Estimated by a model fitted to DFT

We ran ML-HSE06 on the P_Hf-N_i complex in HfSiO4 in I41/amd and found that its pair binding energy for a Fermi level at the conduction band's bottom is -1.26 eV.

When an extra Na atom between lattice sites as a nearest neighbour of a vacant O site in α-quartz SiO2 is calculated with surrogate HSE06, the binding energy in the neutral charge state is 1.35 eV.

We ran estimated HSE06 on Nb replacing a B atom beside a Mo_B substitution in cubic BAs and found that its binding energy of the pair in charge state +2 is 0.06 eV.

When Ge occupying one C site and the B-on-Si substitution on neighbouring sites in 4H-SiC is calculated with ML-predicted HSE06, the binding energy evaluated at the conduction band's bottom is 0.94 eV.